| compound | space group | method | L* (CIELAB colour) |
|---|---|---|---|
| tetragonal MgNi7B3 | I41/amd | ML-r2SCAN | 81 |
| monoclinic Cr4PdN | C2/c | ML-r2SCAN | 77 |
| orthorhombic SrCuSi | Immm | ML-r2SCAN | 82 |
| tetragonal Ba2AgAu4Sb3 | P-4m2 | ML-r²SCAN+rVV10 | 77 |